Surrogate-model predictions

Q: What does ML-predicted HSE06 give for the B_Hf-Si_Hf pair in HfO2 in Pca21?
A: The fixed-charge binding energy for B_Hf(-1) + Si_Hf(0) → B_Hf–Si_Hf(-1) is 0.92 eV.